# Neural-network predictions for known or invented materials (not simulated directly)

| Crystal | Functional | Remark | Mass density ρ_m [g/cc] |
|---|---|---|---|
| amorphous Ge6Te58Se36 | ML-r2SCAN+rVV10 | a learned potential made the glass | 5.22 |
| amorphous tantalum gallium oxide (Ga/(Ta+Ga) = 0.45) | ML-r2SCAN+rVV10 | a learned potential made the glass | 6.59 |
| a-As–Te–Se (22 at.% As, 16 at.% Te and 62 at.% Se) | ML-r2SCAN+rVV10 | a learned potential made the glass | 4.64 |
| Fe–Hf–B metallic glass (58 at.% Fe, 12 at.% Hf and 30 at.% B) | ML-r2SCAN | a learned potential made the glass | 8.70 |
| amorphous S28Sb33Ta10Te29 | ML-r2SCAN+rVV10 | a learned potential made the glass | 5.43 |
| a-Bi–S (33 at.% Bi and 67 at.% S) | ML-r2SCAN+rVV10 | a learned potential made the glass | 4.93 |
| amorphous niobium lanthanum oxide (La/(Nb+La) = 0.4) | ML-r2SCAN+rVV10 | a learned potential made the glass | 5.31 |
| amorphous As12Al13Se75 | ML-r2SCAN+rVV10 | a learned potential made the glass | 4.17 |
| Mo–Ti–W–B metallic glass (42 at.% Mo, 13 at.% Ti, 11 at.% W and 34 at.% B) | ML-r2SCAN | a learned potential made the glass | 9.19 |
| amorphous Ge45Zr33Al22 oxide | ML-r2SCAN+rVV10 | a learned potential made the glass | 4.46 |
| amorphous Sn66Ge34 oxide | ML-r2SCAN+rVV10 | a learned potential made the glass | 5.79 |
| Al–Zr–Co metallic glass (63 at.% Al, 27 at.% Zr and 10 at.% Co) | ML-r2SCAN | a learned potential made the glass | 4.71 |
| a-MgHfON (24.5 at.% Mg, 18.5 at.% Hf, 47.9 at.% O and 9.1 at.% N) | ML-r2SCAN+rVV10 | a learned potential made the glass | 6.54 |
| a-Al-Y-O (cation ratio Al:Y = 89:11) | ML-r2SCAN+rVV10 | a learned potential made the glass | 3.43 |
| a-SiSrYAlON (22.7 at.% Si, 10.7 at.% Sr, 3.6 at.% Y, 2.8 at.% Al, 49.4 at.% O and 10.8 at.% N) | ML-r2SCAN+rVV10 | a learned potential made the glass | 3.46 |
| amorphous aluminum hafnium silicon tantalum oxide (Hf/(Al+Hf+Si+Ta) = 0.18, Si/(Al+Hf+Si+Ta) = 0.12, Ta/(Al+Hf+Si+Ta) = 0.11) | ML-r2SCAN+rVV10 | a learned potential made the glass | 5.11 |
| Co–Hf–Ba metallic glass (66 at.% Co, 23 at.% Hf and 11 at.% Ba) | ML-r2SCAN | a learned potential made the glass | 9.32 |
| a-Ga–Sb–Se (5 at.% Ga, 33 at.% Sb and 62 at.% Se) | ML-r2SCAN+rVV10 | a learned potential made the glass | 5.13 |
| a-Nb-P-O (cation ratio Nb:P = 91:9) | ML-r2SCAN+rVV10 | a learned potential made the glass | 3.95 |
| amorphous aluminum boron titanium magnesium oxide (B/(Al+B+Ti+Mg) = 0.19, Ti/(Al+B+Ti+Mg) = 0.09, Mg/(Al+B+Ti+Mg) = 0.07) | ML-r2SCAN+rVV10 | a learned potential made the glass | 3.02 |
| amorphous tellurium lanthanum calcium oxide (La/(Te+La+Ca) = 0.33, Ca/(Te+La+Ca) = 0.04) | ML-r2SCAN+rVV10 | a learned potential made the glass | 5.55 |
| Co–Zr–Sc–B metallic glass (64 at.% Co, 20 at.% Zr, 5 at.% Sc and 11 at.% B) | ML-r2SCAN | a learned potential made the glass | 7.62 |
| amorphous Ta58Ca22Ge20 oxide | ML-r2SCAN+rVV10 | a learned potential made the glass | 6.32 |
| Cu–Lu–P metallic glass (72 at.% Cu, 21 at.% Lu and 7 at.% P) | ML-r2SCAN | a learned potential made the glass | 9.56 |
| a-Ga–Ge–As–Te (11 at.% Ga, 5 at.% Ge, 11 at.% As and 73 at.% Te) | ML-r2SCAN+rVV10 | a learned potential made the glass | 5.45 |
| a-Sn–In–Te (43 at.% Sn, 8 at.% In and 49 at.% Te) | ML-r2SCAN+rVV10 | a learned potential made the glass | 5.91 |
| amorphous Si85Al15 oxynitride with 70% N | ML-r2SCAN+rVV10 | a learned potential made the glass | 2.94 |
| Co–Fe–Si–B metallic glass (34 at.% Co, 28 at.% Fe, 9 at.% Si and 29 at.% B) | ML-r2SCAN | a learned potential made the glass | 7.24 |
| amorphous tin zinc aluminum gallium oxide (Zn/(Sn+Zn+Al+Ga) = 0.08, Al/(Sn+Zn+Al+Ga) = 0.07, Ga/(Sn+Zn+Al+Ga) = 0.03) | ML-r2SCAN+rVV10 | a learned potential made the glass | 6.34 |
| amorphous strontium hafnium oxide (Hf/(Sr+Hf) = 0.34) | ML-r2SCAN+rVV10 | a learned potential made the glass | 5.98 |
| a-Ga–Sb–Te (13 at.% Ga, 20 at.% Sb and 67 at.% Te) | ML-r2SCAN+rVV10 | a learned potential made the glass | 5.67 |
| a-Ge–Te–Se–S (20 at.% Ge, 31 at.% Te, 15 at.% Se and 34 at.% S) | ML-r2SCAN+rVV10 | a learned potential made the glass | 4.08 |